ML estimates for possibly hypothetical materials (not first-principles results)

Calculations on Fr6O2S (space group P63/mmc) with ML-r2SCAN+rVV10 yield a bulk modulus B_0 of 16.1 GPa.
Calculations on amorphous Nb36La32Ge32 oxide with ML-r2SCAN+rVV10 (remark: a learned potential made the glass) yield a modulus of elasticity in tension of 73 GPa.
With ML-r2SCAN with hybrid band edges, we obtain for amorphous Al0.5Sn0.5O1.71N0.19 in contact with GaN (remark: a learned potential made the glass; this method failed a lab check) a conduction band step from GaN to Al0.5Sn0.5O1.71N0.19 of -0.12 eV.
With ML-r2SCAN+rVV10, we obtain for W(110) in contact with aluminium diboride-type YB2(10−11) (remark: this method failed a lab check) a work of separation W_sep of 3.67 J/m^2.
Calculations on a-Si29.3B4.9Al3.4O44.9N17.5 with ML-r2SCAN+rVV10 (remark: a learned potential made the glass) yield a ΔE_form of -2.31 eV per atom.
Calculations on Ni8Mn6La2Ba8O33 (space group R-3m) with ML-r2SCAN+U yield a predicted band gap E_g of 0.00 eV.
Calculations on the largely disordered PbTa/amorphous Al2O3 interface with ML-r2SCAN (remark: a learned potential made the glass) yield a work per unit area to separate the interface without relaxation of 0.59 J/m^2.
With ML-r2SCAN, quasi-harmonic to first order, we obtain for C9H7ClO2 (space group P2_1/c) an average linear CTE at 300 K (r2SCAN) of 21.6 ppm/°C.